According to ML-r²SCAN, VPd3Cu2 (P4/mmm) has a predicted energy gap of 0.00 eV.

According to ML-r2SCAN+rVV10 with HSE06 band edges, Ag on Zn's site in NaZn2GaTe4 (I-42m) (in the growth that favours it most) (remark: further charges may be stable) has an energy of defect formation with the Fermi level at the gap centre of 0.03 eV.